Neural-network predictions for possibly hypothetical materials

Q: What does ML-r2SCAN meta-GGA give for CaGa4Ni6 (space group No. 187)?
A: The mean imaginary part of the interband dielectric function from 800 to 2500 nm is 44.8.

Q: What does ML-r2SCAN meta-GGA give for Hf2Mg4Ni5Ir8W (space group R3m)?
A: The mean imaginary part of the interband dielectric function from 800 to 2500 nm is 46.9.